| Crystal | Functional | Dipole potential step across the interface [eV] |
|---|---|---|
| I-42d CuInSe2(101) with a P2_13 FeSi(110) overlayer, fit 2 | ML-r2SCAN+rVV10 | 0.25 |
| I4/mmm Ba2SnO4(001) with a Fd-3m ZnAl2S4(100) overlayer | ML-r2SCAN+rVV10 | 2.44 |
| R-3 ScCl3(0001) with a P-3m1 Ge2Sb2Te5(0001) overlayer | ML-r2SCAN+rVV10 | 0.03 |
| R-3m CdCN2(01-12) with a Fm-3m NbC(100) overlayer, fit 2 | ML-r2SCAN+rVV10 | -0.02 |
| R-3m Bi2Se3(0001) with a P6_3mc CdS(0001)B overlayer, fit 2 | ML-r2SCAN+rVV10 | 0.39 |
| Pm-3m ScF3(110) with a P6_3/mmc V2AlC(0001) overlayer, fit 2 | ML-r2SCAN+rVV10 | -1.21 |
| R3m KNO3(11-20) with a Fm-3m Ag(110) overlayer | ML-r2SCAN+rVV10 | 0.70 |
| Fm-3m PbS(100) on I41/a CaMoO4(001) | ML-r2SCAN+rVV10 | -0.17 |
| P6_3/mmc Sc2O2S(0001) with a F-43m BN(110) overlayer | ML-r2SCAN+rVV10 | 1.45 |
| P63/mmc MoS2(0001) on I-42m Cu2CdGeTe4(001) | ML-r2SCAN+rVV10 | 0.01 |
| P-31m InSiTe3(0001) with a F-43m GaAs(111)B overlayer | ML-r2SCAN+rVV10 | 0.46 |
| R-3m RbHoSe2(0001) with an I4/mmm Ba2SnO4(001) overlayer | ML-r2SCAN+rVV10 | 0.47 |
| R-3m GaGeTe(0001) with a Fm-3m Al(100) overlayer | ML-r2SCAN+rVV10 | 0.09 |
| Pnma CaZrO3(010) with a Pm-3m NdHg(110) overlayer, fit 2 | ML-r2SCAN+rVV10 | 1.06 |
| F-43m CuCl(100) with a Pmc2_1 AlInN2(010) [wurtzite (10-10)] overlayer, fit 2 | ML-r2SCAN+rVV10 | -0.54 |
| P63/mmc Mo2GaC(0001) on I4/mmm Ba2ZrS4(001), fit 2 | ML-r2SCAN+rVV10 | 2.27 |
| P4/mmm CoPt(101) on C2/c CaAl4O7(110) | ML-r2SCAN+rVV10 | 1.11 |
| Ia-3 Lu2O3(110) with a F-43m InSb(110) overlayer | ML-r2SCAN+rVV10 | 1.14 |
| Fmmm Cs2P3(111) with a Pm-3m ThTe(110) overlayer | ML-r2SCAN+rVV10 | 1.12 |
| I-42d CuGaTe2(103) with a R-3 MnTiO3(10-14) overlayer | ML-r2SCAN+rVV10 | -0.48 |
| P6_3/mmc Na3P(0001) with a P-3m1 CaMg2N2(0001) overlayer, fit 2 | ML-r2SCAN+rVV10 | 0.68 |
| I4_1/a BaMoO4(001) with a Pm-3m HfIr3(100) overlayer | ML-r2SCAN+rVV10 | 1.36 |
| P6_3mc InN(11-20) with a Pnnm FeP2(101) overlayer, fit 4 | ML-r2SCAN+rVV10 | 0.40 |
| R-3m Ba3As2O8(0001) with a P6_3mc AlN(10-10) overlayer, fit 4 | ML-r2SCAN+rVV10 | 3.51 |